Machine-learning estimates:

SrNdCaRuO6 (Pc) was studied in ML-r²SCAN shifted to the HSE06 gap, where its direct absorption coefficient at 589 nm equals 0 per μm. Sr3RaI8 (I4/mmm) was studied in ML-r²SCAN+rVV10 shifted to the HSE06 gap, where its direct absorption coefficient at 589 nm equals 0 per μm.